# Machine-learning estimates for real and hypothetical materials (not first-principles results)

ML-r2SCAN+rVV10 run on a-Hf–B–O (31.4 at.% Hf, 2.4 at.% B and 66.3 at.% O) (remark: a learned potential made the glass) finished: formation energy E_f = -3.66 eV/atom
ML-HSE06+D3 run on K2AgGaF6 (space group Fm-3m) finished: predicted band-gap energy = 4.51 eV
ML-r2SCAN run on SmPt4Ge5 (space group P4/m) finished: bulk resistivity at room temperature = 51 uOhm cm
ML-r2SCAN run on AgCuMnGeSe4 (space group P-1), (1-10) surface finished: specific surface energy = 0.31 J/m2
ML-r2SCAN run on LaCoSi(103) slab (space group P4/nmm) finished: work function = 3.18 eV
ML-r2SCAN on a learned potential's paths run on Ir6Sb5O (space group C2/m), O(i) diffusion, path: the easiest finished: migration barrier = 1.39 eV
ML-r2SCAN run on NaPd2Ag(116) slab (space group I4/mmm) finished: work function = 3.63 eV
ML-r2SCAN run on a-SiO2/a-HfO2 (oxide layer: 75% Ag + 25% Tl) (remark: a learned potential made the glass; this method failed a lab check; the HfO2 is largely crystalline) finished: Vth change = -0.967 V